hexagonal Mo₃PtSe₂O₆ [P6̄m2] was studied in ML-r2SCAN+rVV10, where its isochoric specific heat at 298 K equals 0.306 J/(g K).

Within ML-HSE06, Ba3Te2S9 [P63/mmc] is found to have a predicted band gap with spin-orbit coupling of 1.67 eV.

orthorhombic Cd₃Ca₃P₄ [Fmmm] was studied in ML-r2SCAN shifted to the HSE06 gap, where its refractive index at long wavelengths equals 3.08.

IrAgGa2 [Cm] was studied in ML-r2SCAN, where its absorption of a small sphere in water (400 to 700 nm) equals 13.4 μm²/μm³.

The (100) face of tetragonal MgCaSbF [P4/nmm] was studied in ML-r2SCAN+rVV10, where its tensile surface stress averaged over directions equals -0.15 N/m.

Within ML-r2SCAN+rVV10, cubic Rb₂S [Fm3̄m] is found to have a vibrational free energy (298 K) of -65 meV/atom.

C14Cl6AgN7O3 [Cm] was studied in ML-r2SCAN+rVV10, where its Young's modulus equals 13.2 GPa.

tetragonal AlGa₃Ca [I4mm] was studied in ML-r2SCAN, where its highest plasma frequency equals 5.83 eV.

Within ML-r2SCAN, Ca2InNbO6 [P21/c] is found to have a minimum lattice thermal conductivity of 1.59 W/(m K).

Pd2CuCd [P-42m] was studied in ML-r2SCAN, where its Young's modulus equals 122 GPa.

cubic Ta₃Ba₄NaO₁₂ [Im3̄m] was studied in ML-r2SCAN, where its volume equals 14.4 Å³/atom.

Within ML-r2SCAN, hexagonal RhNi₂Os₃Ge₃ [P6̄2m] is found to have a reflectance (450 nm) of 49.9 %.

Within ML-r2SCAN, rhombohedral Fe₃V₄ScSi₄ [R3̄] is found to have an interband ε2 (1.5 eV) of 31.1.

Within ML-r2SCAN, hexagonal Co₄MgGe [P6/mmm] is found to have a plasmonic quality −ε1/ε2 at 633 nm of 0.32.

Within ML-r2SCAN, InPa4Mn10 [I4/m] is found to have a states at Fermi level with spin-orbit coupling of 0.93 per eV per atom.

Within ML-r2SCAN+U, trigonal CrMnSr₃Ge₂O₁₁ [P3m1] is found to have a spin polarisation at Fermi level of 95 %.

tetragonal NiTa₄Si [I422] was studied in ML-r2SCAN, where its interband ε2 (0.5 eV) equals 75.

Within ML-r2SCAN+rVV10 shifted to the HSE06 gap, orthorhombic AgC₄As₃ [Ima2] is found to have a Abbe number of 10.0.

Within ML-r2SCAN, rhombohedral Nb₆TaGe₁₄ [R3m] is found to have an interband ε2 (1.5 eV) of 25.5.

Within ML-r2SCAN, monoclinic GaAgSeS [Cc] (temp. 300 K) is found to have a frequency below which heat is carried (50%) of 33.9 cm-1.

Within ML-r2SCAN, monoclinic Al₂La₂C₃ [C2/m] is found to have a density of 5.31 g/cm³.

tetragonal Mg₁₂Cr₃In₂B₆Au₁₅ [P4mm] was studied in ML-r2SCAN, where its reflectance (633 nm) equals 68.9 %.

Within ML-r2SCAN, Zn2Ge6Pt3Au10 [P-1] is found to have a lowest plasma frequency of 3.93 eV.

Within ML-r2SCAN+rVV10 with HSE06 band edges, Fm-3m Au(111) on Fm-3m Ar(110) (remark: this method failed a lab check) is found to have a hole barrier of 6.04 eV.

Within ML-r2SCAN, tetragonal MgNdSbO [P4/nmm] is found to have an electronic polarisability of 15.6 Å³ per formula unit.

monoclinic MgAuVSc [Pm] was studied in ML-r2SCAN, where its interband ε2 (0.5 eV) equals 38.1.

Ca12Lu5Gd9O42 [C2/m] was studied in ML-LDA, where its predicted least direct gap equals 2.49 eV.

Li4HfTe4 [I-42m] was studied in ML-r2SCAN+rVV10 and r2SCAN, where its largest harvesting figure equals 0.15 GPa.

Co₈₄Ta₁₂B₄ glass was studied in ML-r2SCAN (remark: a learned potential made the glass), where its mean coordination equals 12.5.

tetragonal MnNbHf₂ [P4/mmm] was studied in ML-r2SCAN, where its predicted band gap with spin-orbit coupling equals 0.00 eV.

monoclinic Pd₂Mn₂Ba [C2/m] was studied in ML-r2SCAN, where its rms Fermi velocity equals 3.31 ×10⁵ m/s.

Within ML-r2SCAN, La3Rh2IrIn3 [P-62m] is found to have a rms Fermi velocity of 3.67 ×10⁵ m/s.